{"formula": "GaHg₃Bi₅P₄", "sg": "Amm2, orthorhombic", "xc": "ML-r2SCAN+rVV10", "incompressibility [GPa]": 37.1}
{"formula": "Ta3NbSiB", "sg": "C2/m", "case": "(401) surface", "xc": "ML-DFT-r2SCAN", "surface energy per unit area [J/m2]": 3.00}
{"formula": "Rb₃GePH₇", "sg": "P1̄, triclinic", "case": "Li interstitial (Liᵢ), under the most favorable growth conditions for the defect", "xc": "ML-r2SCAN+rVV10 with HSE06 band edges", "remark": "further charges may be stable", "formation energy for EF in the middle of the band gap [eV]": 0.63}
{"formula": "amorphous Ta₁₆.₅Ge₁₁Zr₃.₁O₆₉.₄", "xc": "ML-r2SCAN+rVV10", "remark": "a learned potential made the glass", "density [g/cm^3]": 6.08}
{"formula": "β-(AlₓGa₁₋ₓ)₂O₃ (x = 0.25)/β-Al₀.₂₅In₀.₂₅Ga₁.₅O₃ heterojunction, coherently strained to (010)-oriented β-Al₁.₂₅In₀.₅Ga₀.₂₅O₃", "xc": "an ML model of a dielectric-dependent hybrid + SOC", "remark": "this method failed a lab check", "conduction-band offset (β-Al₀.₂₅In₀.₂₅Ga₁.₅O₃ minus β-Al₀.₅Ga₁.₅O₃) [eV]": -0.47}
{"formula": "Ni₂In deposited on Ge (001)", "xc": "ML-r2SCAN with HSE06 band edges", "remark": "this method failed a lab check", "n-SBH [eV]": 0.57}
{"formula": "Al₀.₄₃₇₅Ga₀.₅₆₂₅P₀.₆₈₇₅Sb₀.₃₁₂₅/In₀.₀₆₂₅Al₀.₃₁₂₅Ga₀.₆₂₅As₀.₅P₀.₅ heterojunction, coherently strained to (001)-oriented GaAs", "xc": "ML-HSE06 + SOC", "remark": "this method failed a lab check", "conduction-band offset (In₀.₀₆₂₅Al₀.₃₁₂₅Ga₀.₆₂₅As₀.₅P₀.₅ minus Al₀.₄₃₇₅Ga₀.₅₆₂₅P₀.₆₈₇₅Sb₀.₃₁₂₅) [eV]": 0.05}
{"formula": "Rb₂ZrTe₃", "sg": "Cmcm, orthorhombic", "xc": "ML-r2SCAN+rVV10", "predicted E_gap [eV]": 0.85}
{"formula": "Sr5Zn4", "sg": "C2/m", "xc": "ML-DFT-r2SCAN", "Drude plasma frequency [eV]": 2.81}
{"formula": "Ir3Hg", "sg": "Pm-3n", "xc": "ML-DFT-r2SCAN", "room-temperature resistivity [micro-ohm cm]": 31.4}
{"formula": "Tl₂ScInI₆", "sg": "R3, rhombohedral", "xc": "ML-r2SCAN+rVV10", "formation energy from the elements [eV/atom]": -0.89}
{"formula": "ZnTiO3", "sg": "R-3c", "case": "O vacancy", "xc": "ML-r2SCAN with HSE06 band edges", "remark": "further charges may be stable", "(+/0) CTL above the VBM [eV]": 3.47}
{"formula": "Cr₃NiB₆", "sg": "Amm2, orthorhombic", "xc": "ML-DFT-r2SCAN", "incompressibility [GPa]": 252}
{"formula": "amorphous Sb18Te63Se19", "xc": "ML-r2SCAN+rVV10", "remark": "a learned potential made the glass", "density [g/cm^3]": 5.65}
{"formula": "LiTmS₂(110) surface", "sg": "I4/m, tetragonal", "xc": "ML-r2SCAN+rVV10", "remark": "4f levels left out", "ionization energy [eV]": 5.62}
{"formula": "S dissolved in Cu at 750 K", "xc": "ML-DFT-r2SCAN", "GB segregation free energy [eV]": -0.95}